Estimates, from a fitted model

# ML-estimated atomic volume [Å³]; ML-estimated polycrystalline bulk modulus [GPa]; ML-estimated Debye temperature Θ_D [K]
KGe₂PO₇ | 13.23 81 473
H₁₀C₁₈Se₂Cl₂O₂ | 11.70 12.3 243
O5H8AgBrN2 | 10.27 19.8 239
YHSeO₅ | 12.09 78 401
LiCo₃H₆Se₈O₂₄ | 12.37 39.4 319
Li₃Ta₂AsO₁₁ | 11.86 88 428
K15Sn4 | 45.1 10.6 155
KAlI₃ | 40.4 11.8 111